Output of a DFT surrogate for possibly hypothetical materials (not first-principles results)

At the ML-r2SCAN+rVV10 level, the Li-terminated lithium aluminate (101)/silver(001) interface (remark: this method failed a lab check) shows a W_sep of 0.55 J/m^2.
At the ML-r2SCAN+U level, La₂Si₃Ni₂Sn₉O₂₂ in P1, triclinic shows a static k value of 17.1.
According to ML-r2SCAN with HSE06's shift, glassy Sc₀.₅₈Si₀.₄₂O₀.₉₂₇N₀.₅₂₂ (remark: a learned potential made the glass; this method failed a lab check) has an estimated Tauc bandgap E_g of 4.24 eV.
According to ML-r2SCAN+rVV10 with HSE06 band edges, the point defect As_S in NbAg₃S₄ in P4̄3m, cubic (at the defect's most favorable μ limit) (remark: further charges may be stable) has a formation energy ΔE_f with the Fermi level at the center of the bandgap of 1.77 eV.